Q: What does ML-r2SCAN with HSE06 band edges give for LaB₆ deposited on AlGaN₂(0001) (remark: this method failed a lab check)?
A: The electron barrier height is 0.72 eV.

Q: What does ML-r2SCAN give for LiAl₂TaN₄ in Pmn2₁?
A: The electronic dielectric constant is 4.87.

Q: What does ML-r2SCAN give for the (112) facet of DyIr₂Si₂ in P4/nmm?
A: The work function Φ is 4.36 eV.

Task: estimate the ML-HSE06 result for the (120) surface of RbTaSc2O6 in Pmn21 (from the bulk band edges).
Answer: ionisation energy 6.86 eV

Q: What does ML-r2SCAN give for a solid solution of iodine in ruthenium at a temperature of 650 K?
A: The GB segregation free energy is -1.43 eV.

Task: estimate the ML-r2SCAN result for amorphous Fe₀.₅₈Ti₀.₂₄W₀.₁₈ (remark: a learned potential made the glass).
Answer: E_form 0.15 eV atom⁻¹

Task: estimate the ML-r2SCAN+U result for MnTlCdMoF9 in P-31c.
Answer: effective mass of holes 7.4 m0

Task: estimate the ML-r2SCAN+rVV10 result for BaMg₂Sb₂(0001) on InGaO₃(0001) (remark: this method failed a lab check).
Answer: work per unit area to separate the interface into two free surfaces 1.30 J/m^2

Task: estimate the ML-r2SCAN+rVV10 result for LaOF(001) on RbI(100) (remark: this method failed a lab check).
Answer: work per unit area to separate the interface into two free surfaces 0.41 J/m^2

Task: estimate the ML-HSE06 result for the (001) facet of V₂FeNi₂HO₉ in P1 (from the bulk band edges).
Answer: ionisation energy 7.64 eV

Task: estimate the ML-r2SCAN result for MnAl13Ga3Co in P-6.
Answer: shear modulus 48.5 GPa

Q: What does ML-r2SCAN+rVV10 give for the (113̄) facet of Np₄Tl₅Sb₆I₁₅ in C2/m?
A: The surface energy γ is 0.25 J/m^2.

Q: What does ML-r2SCAN with HSE06 band edges give for N on O's site in Ag2PO3F in C2/c (remark: further charges may be stable)?
A: The charge-state transition level (0/1-) referenced to the VBM is 1.60 eV.

Task: estimate the ML-r2SCAN result for the (132) surface of La3PtSn3 in C2/m.
Answer: surface energy γ 0.83 J/m^2

Q: What does ML-HSE06+SOC give for the interface of In₀.₁₈₇₅Al₀.₈₁₂₅As₀.₃₁₂₅P₀.₆₈₇₅ with In₀.₁₂₅Al₀.₃₇₅Ga₀.₅As, strained to GaAs (001) (remark: this method failed a lab check)?
A: The conduction band offset Ec(In₀.₁₂₅Al₀.₃₇₅Ga₀.₅As) − Ec(In₀.₁₈₇₅Al₀.₈₁₂₅As₀.₃₁₂₅P₀.₆₈₇₅) is 0.26 eV.

Task: estimate the ML-r2SCAN result for the (013) facet of ordered Mg₀.₄Zn₀.₆ in Immm.
Answer: work function Φ 3.91 eV

Task: estimate the ML-PBEsol result for the (101̄1) facet of Y₃Co₂ in R3̄.
Answer: work function Φ 3.03 eV

Task: estimate the ML-r2SCAN result for Hf3Co2Pt in P4/mmm.
Answer: shear modulus 64 GPa

Q: What does ML-r2SCAN give for KTl₃(SeS₃)₂ in P3̄?
A: The electron effective mass m* is 0.59 m0.

Task: estimate the ML-HSE06+SOC result for the interface of GaAs with Al₀.₂₅In₀.₇₅P, strained to InP (001) (remark: this method failed a lab check).
Answer: valence band offset Ev(GaAs) − Ev(In₀.₇₅Al₀.₂₅P) 0.66 eV

Task: estimate the ML-r2SCAN result for CuCrHfS₄ in Cm.
Answer: effective mass of holes 0.98 m0

Q: What does ML-r2SCAN+rVV10 with HSE06 band edges give for the Sn(100)/hexagonal GaN(0001)A interface (remark: this method failed a lab check)?
A: The electron barrier height is 0.86 eV.

Task: estimate the ML-r2SCAN result for amorphous Al₀.₅₉Ta₀.₄₁O₁.₉₁ (remark: a learned potential made the glass).
Answer: estimated bandgap with tail states 3.82 eV

Task: estimate the ML-r2SCAN result for K₂Zr(IO₃)₆ in R3̄.
Answer: shear modulus 21.2 GPa

Task: estimate the ML-HSE06 result for MgBiO(PO₄) in P1̄.
Answer: electronic dielectric constant 3.39

Q: What does ML-r2SCAN give for the (0001) facet of BaSrH₃Br in P3m1 (from the bulk band edges)?
A: The ionisation energy is 5.35 eV.

Q: What does ML-r2SCAN with HSE06 band edges give for a S monovacancy in Y₂GeS₅ in Pbam (growth conditions giving the lowest defect formation energy) (remark: further charges may be stable)?
A: The energy of defect formation with the Fermi level at the gap centre is 0.14 eV.

Q: What does ML-r2SCAN give for Ti₃C in Fddd?
A: The bulk elastic modulus is 144 GPa.

Task: estimate the ML-r2SCAN+rVV10 result for the Al–Sn antisite pair in CuAlSnS₄ in P4₁22 (charge: 0).
Answer: formation energy of a pair of neighbouring anti-site defects 0.35 eV

Task: estimate the ML-r2SCAN+rVV10 result for Pt(001) on TaSi2(0001) (C40 structure) (remark: this method failed a lab check).
Answer: reversible work per unit area to separate the interface into two free surfaces 5.43 J/m^2

Q: What does ML-r2SCAN give for the (101) facet of Zr₄WCr₇O₃₂ in P1?
A: The surface energy γ is 0.47 J/m^2.

Q: What does ML-r2SCAN with HSE06 band edges give for YGe deposited on GaN(101̄0) (remark: this method failed a lab check)?
A: The electron barrier height is 0.99 eV.